Machine-learning estimates for possibly hypothetical materials:

Crystal; Space group; Functional; Remark; Result
Ca5Ge2N6; C2/m; ML-r²SCAN; -; average phonon frequency ⟨ω⟩ 333 1/cm
amorphous Si-Zr-O (cation ratio Si:Zr = 97:3); -; ML-r²SCAN with HSE06's shift; "a learned potential made the glass; this method failed a lab check"; real part of the refractive index at 633 nm 1.48
Nb2Mn3Ir; C2/m; ML-r²SCAN; -; resistivity–mean free path product (ρλ) 23 ×10⁻¹⁶ Ω m²
ZnYB3O7; Cmme; ML-r²SCAN+U; -; frequency of the uppermost LO branch as q → 0 1311 1/cm